ML estimates for known or invented materials (not simulated directly):

amorphous Se-Ge-Te (21 at.% Ge and 18 at.% Te, balance Se) was studied in ML-DFT-r2SCAN (remark: a learned potential made the glass), where its static dielectric constant equals 11.
Within ML-DFT-r2SCAN, amorphous silicon phosphorus germanium oxide (Si₀.₄₉P₀.₄₄Ge₀.₀₇O₂.₂₂) (remark: a learned potential made the glass) is found to have a static dielectric constant of 4.5.
Within ML-DFT-r2SCAN, amorphous Ge-doped TiO₂ (24 cation % Ge) (remark: a learned potential made the glass) is found to have a static dielectric constant of 21.
Within ML-DFT-r2SCAN, amorphous Si62La29Co9 oxide (remark: a learned potential made the glass) is found to have a static dielectric constant of 10.
Within ML-DFT-r2SCAN, amorphous Si-La-O (cation ratio Si:La = 85:15) (remark: a learned potential made the glass) is found to have a static dielectric constant of 6.1.
amorphous boron silicon germanium lanthanum oxide (B₀.₄₈Si₀.₂₉Ge₀.₁₄La₀.₀₉O₁.₇₁₅) was studied in ML-DFT-r2SCAN (remark: a learned potential made the glass), where its static dielectric constant equals 5.5.
Within ML-DFT-r2SCAN, amorphous B₂₇.₆La₇.₃Zr₆.₉Mg₁.₃O₃₅.₂N₂₁.₆ (remark: a learned potential made the glass) is found to have a static dielectric constant of 12.
amorphous Ni91Mg9 oxynitride with 85% N was studied in ML-DFT-r2SCAN (remark: a learned potential made the glass), where its static dielectric constant equals 16.
Within ML-DFT-r2SCAN, amorphous aluminum boron silicon oxide (Al₀.₇₄B₀.₁₆Si₀.₁O₁.₅₅) (remark: a learned potential made the glass) is found to have a static dielectric constant of 7.2.
amorphous Hf76Ba24 oxide was studied in ML-DFT-r2SCAN (remark: a learned potential made the glass), where its static dielectric constant equals 17.
Within ML-DFT-r2SCAN, amorphous Si₃₄Zr₅.₅O₂₃N₃₇.₅ (remark: a learned potential made the glass) is found to have a static dielectric constant of 9.
Within ML-DFT-r2SCAN, amorphous Te69Y31 oxide (remark: a learned potential made the glass) is found to have a static dielectric constant of 17.
Within ML-DFT-r2SCAN, amorphous Ga31Te52S17 (remark: a learned potential made the glass) is found to have a static dielectric constant of 19.
amorphous S-Ag-Se (30 at.% Ag and 25 at.% Se, balance S) was studied in ML-DFT-r2SCAN (remark: a learned potential made the glass), where its static dielectric constant equals 18.
Within ML-DFT-r2SCAN, amorphous Si₃₅.₈Ca₁.₁O₄₄.₂N₁₈.₉ (remark: a learned potential made the glass) is found to have a static dielectric constant of 5.4.
Within ML-DFT-r2SCAN, amorphous silicon niobium oxide (Si₀.₇₁Nb₀.₂₉O₂.₁₄₅) (remark: a learned potential made the glass) is found to have a static dielectric constant of 6.3.
amorphous Si41Hf32Zr27 oxynitride with 17% N was studied in ML-DFT-r2SCAN (remark: a learned potential made the glass), where its static dielectric constant equals 14.
Within ML-DFT-r2SCAN, amorphous tantalum yttrium aluminum zirconium oxide (Ta₀.₃₂Y₀.₃Al₀.₂₈Zr₀.₁O₁.₈₇) (remark: a learned potential made the glass) is found to have a static dielectric constant of 17.
Within ML-DFT-r2SCAN, amorphous hafnium boron lithium oxide (Hf₀.₇B₀.₁₈Li₀.₁₂O₁.₇₃) (remark: a learned potential made the glass) is found to have a static dielectric constant of 16.
amorphous hafnium zirconium tantalum germanium oxide (Hf₀.₃₇Zr₀.₃₁Ta₀.₂Ge₀.₁₂O₂.₁) was studied in ML-DFT-r2SCAN (remark: a learned potential made the glass), where its static dielectric constant equals 19.
amorphous Hf₃₆.₁O₄₇.₃N₁₆.₆ was studied in ML-DFT-r2SCAN (remark: a learned potential made the glass), where its static dielectric constant equals 23.
Within ML-DFT-r2SCAN, amorphous Si45Nb32Hf23 oxide (remark: a learned potential made the glass) is found to have a static dielectric constant of 10.
amorphous Te-Sb-Ge-Se (14 at.% Sb, 9 at.% Ge and 6 at.% Se, balance Te) was studied in ML-DFT-r2SCAN (remark: a learned potential made the glass), where its static dielectric constant equals 36.
Within ML-DFT-r2SCAN, amorphous aluminum hafnium niobium titanium oxide (Al₀.₃₄Hf₀.₂₆Nb₀.₂₂Ti₀.₁₈O₁.₉₄) (remark: a learned potential made the glass) is found to have a static dielectric constant of 17.